* GaAs0.125Sb0.875/AlAs0.4375Sb0.5625 on InP(001): ML-HSE06 with spin–orbit coupling (remark: this method failed a lab check) ΔEv (GaAs₀.₁₂₅Sb₀.₈₇₅ relative to AlAs₀.₄₃₇₅Sb₀.₅₆₂₅) 0.8 eV
* In₀.₀₆₂₅Ga₀.₉₃₇₅As₀.₅₆₂₅Sb₀.₄₃₇₅–GaSb heterointerface grown on GaSb(001): ML-HSE06 with spin–orbit coupling (remark: this method failed a lab check) ΔEv (In₀.₀₆₂₅Ga₀.₉₃₇₅As₀.₅₆₂₅Sb₀.₄₃₇₅ relative to GaSb) -0.1 eV
* AlAs₀.₈₁₂₅Sb₀.₁₈₇₅–In₀.₁₈₇₅Al₀.₈₁₂₅As₀.₃₇₅Sb₀.₆₂₅ heterointerface grown on GaAs(110): ML-HSE06 with spin–orbit coupling (remark: this method failed a lab check) ΔEv (AlAs₀.₈₁₂₅Sb₀.₁₈₇₅ relative to In₀.₁₈₇₅Al₀.₈₁₂₅As₀.₃₇₅Sb₀.₆₂₅) -0.7 eV
* Si–Si₀.₇₅Ge₀.₂₅ heterointerface grown on Si₀.₉₃₇₅Ge₀.₀₆₂₅(001): ML-HSE06 with spin–orbit coupling (remark: this method failed a lab check) ΔEv (Si relative to Si₀.₇₅Ge₀.₂₅) -0.2 eV
* GaP₀.₅Sb₀.₅–In₀.₁₈₇₅Ga₀.₈₁₂₅As₀.₃₁₂₅P₀.₆₈₇₅ heterointerface grown on GaAs(001): ML-HSE06 with spin–orbit coupling (remark: this method failed a lab check) ΔEv (GaP₀.₅Sb₀.₅ relative to In₀.₁₈₇₅Ga₀.₈₁₂₅As₀.₃₁₂₅P₀.₆₈₇₅) 0.6 eV
* InSb–Al₀.₈₇₅Ga₀.₁₂₅As heterointerface grown on GaSb(001): ML-HSE06 with spin–orbit coupling (remark: this method failed a lab check) ΔEv (InSb relative to Al₀.₈₇₅Ga₀.₁₂₅As) 1.0 eV
* Al₀.₈₁₂₅Ga₀.₁₈₇₅P–GaAs₀.₁₈₇₅P₀.₈₁₂₅ heterointerface grown on GaP(001): ML-HSE06 with spin–orbit coupling (remark: this method failed a lab check) ΔEv (Al₀.₈₁₂₅Ga₀.₁₈₇₅P relative to GaAs₀.₁₈₇₅P₀.₈₁₂₅) -0.7 eV
* In0.25Al0.5625Ga0.1875As0.3125Sb0.6875/In0.0625Al0.9375As0.125Sb0.875 on GaAs(110): ML-HSE06 with spin–orbit coupling (remark: this method failed a lab check) ΔEv (In₀.₂₅Al₀.₅₆₂₅Ga₀.₁₈₇₅As₀.₃₁₂₅Sb₀.₆₈₇₅ relative to In₀.₀₆₂₅Al₀.₉₃₇₅As₀.₁₂₅Sb₀.₈₇₅) 0.1 eV
* Si₀.₀₉₃₇₅Ge₀.₉₀₆₂₅–Si₀.₈₇₅Sn₀.₁₂₅ heterointerface grown on Si₀.₇₁₈₇₅Ge₀.₂₈₁₂₅(001): ML-HSE06 with spin–orbit coupling (remark: this method failed a lab check) ΔEv (Si₀.₀₉₃₇₅Ge₀.₉₀₆₂₅ relative to Si₀.₈₇₅Sn₀.₁₂₅) 0.5 eV
* InAs₀.₃₁₂₅P₀.₆₈₇₅–AlSb heterointerface grown on InP(001): ML-HSE06 with spin–orbit coupling (remark: this method failed a lab check) ΔEv (InAs₀.₃₁₂₅P₀.₆₈₇₅ relative to AlSb) -0.7 eV
* GaSb–In₀.₂₅Al₀.₇₅As heterointerface grown on InP(001): ML-HSE06 with spin–orbit coupling (remark: this method failed a lab check) ΔEv (GaSb relative to In₀.₂₅Al₀.₇₅As) 1.2 eV
* ZnSe₀.₈₇₅Te₀.₁₂₅–Al₀.₁₂₅Ga₀.₈₇₅As₀.₆₂₅Sb₀.₃₇₅ heterointerface grown on InP(001): ML-HSE06 with spin–orbit coupling (remark: this method failed a lab check) ΔEv (ZnSe₀.₈₇₅Te₀.₁₂₅ relative to Al₀.₁₂₅Ga₀.₈₇₅As₀.₆₂₅Sb₀.₃₇₅) -0.9 eV
* GaAs–In₀.₁₂₅Al₀.₀₆₂₅Ga₀.₈₁₂₅As₀.₄₃₇₅P₀.₅₆₂₅ heterointerface grown on InP(001): ML-HSE06 with spin–orbit coupling (remark: this method failed a lab check) ΔEv (GaAs relative to In₀.₁₂₅Al₀.₀₆₂₅Ga₀.₈₁₂₅As₀.₄₃₇₅P₀.₅₆₂₅) 0.2 eV
* Si₀.₂₈₁₂₅Ge₀.₇₁₈₇₅–Si₀.₂₁₈₇₅Ge₀.₇₈₁₂₅ heterointerface grown on Ge(001): ML-HSE06 with spin–orbit coupling (remark: this method failed a lab check) ΔEv (Si₀.₂₈₁₂₅Ge₀.₇₁₈₇₅ relative to Si₀.₂₁₈₇₅Ge₀.₇₈₁₂₅) 0.0 eV
* GaAs₀.₂₅Sb₀.₇₅–GaSb heterointerface grown on InAs(110): ML-HSE06 with spin–orbit coupling (remark: this method failed a lab check) ΔEv (GaAs₀.₂₅Sb₀.₇₅ relative to GaSb) -0.1 eV
* In₀.₆₈₇₅Ga₀.₃₁₂₅Sb–In₀.₀₆₂₅Al₀.₅Ga₀.₄₃₇₅Sb heterointerface grown on InSb(001): ML-HSE06 with spin–orbit coupling (remark: this method failed a lab check) ΔEv (In₀.₆₈₇₅Ga₀.₃₁₂₅Sb relative to In₀.₀₆₂₅Al₀.₅Ga₀.₄₃₇₅Sb) 0.0 eV
* Al₀.₈₇₅Ga₀.₁₂₅N–InN heterointerface grown on Al₀.₃₇₅Ga₀.₆₂₅N(0001): ML-HSE06 with spin–orbit coupling (remark: this method failed a lab check) ΔEv (Al₀.₈₇₅Ga₀.₁₂₅N relative to InN) -1.4 eV
* AlAs0.6875P0.3125/AlAs on In0.5625Ga0.4375P(001): ML-HSE06 with spin–orbit coupling (remark: this method failed a lab check) ΔEv (AlAs₀.₆₈₇₅P₀.₃₁₂₅ relative to AlAs) -0.1 eV
* Ge/In0.3125Al0.6875P on GaAs(001): ML-HSE06 with spin–orbit coupling (remark: this method failed a lab check) ΔEv (Ge relative to In₀.₃₁₂₅Al₀.₆₈₇₅P) 1.4 eV
* Ge0.90625Sn0.09375/Si0.875Ge0.09375Sn0.03125 on AlAs(110): ML-HSE06 with spin–orbit coupling (remark: this method failed a lab check) ΔEv (Ge₀.₉₀₆₂₅Sn₀.₀₉₃₇₅ relative to Si₀.₈₇₅Ge₀.₀₉₃₇₅Sn₀.₀₃₁₂₅) 0.7 eV
* In₀.₀₆₂₅Ga₀.₉₃₇₅Sb–In₀.₂₅Al₀.₇₅Sb heterointerface grown on InP(001): ML-HSE06 with spin–orbit coupling (remark: this method failed a lab check) ΔEv (In₀.₀₆₂₅Ga₀.₉₃₇₅Sb relative to In₀.₂₅Al₀.₇₅Sb) 0.3 eV
* In₀.₀₆₂₅Al₀.₈₁₂₅Ga₀.₁₂₅N–Al₀.₀₆₂₅Ga₀.₉₃₇₅N heterointerface grown on ZnO(101̄0): ML-HSE06 with spin–orbit coupling (remark: this method failed a lab check) ΔEv (In₀.₀₆₂₅Al₀.₈₁₂₅Ga₀.₁₂₅N relative to Al₀.₀₆₂₅Ga₀.₉₃₇₅N) -0.4 eV
* In0.5625Al0.1875Ga0.25As/In0.4375Al0.5625As0.1875P0.8125 on InP(110): ML-HSE06 with spin–orbit coupling (remark: this method failed a lab check) ΔEv (In₀.₅₆₂₅Al₀.₁₈₇₅Ga₀.₂₅As relative to In₀.₄₃₇₅Al₀.₅₆₂₅As₀.₁₈₇₅P₀.₈₁₂₅) 0.4 eV
* Zn₀.₀₆₂₅Cd₀.₉₃₇₅Te–In₀.₃₁₂₅Al₀.₆₈₇₅As heterointerface grown on In₀.₃₇₅Ga₀.₆₂₅As(001): ML-HSE06 with spin–orbit coupling (remark: this method failed a lab check) ΔEv (Zn₀.₀₆₂₅Cd₀.₉₃₇₅Te relative to In₀.₃₁₂₅Al₀.₆₈₇₅As) 0.7 eV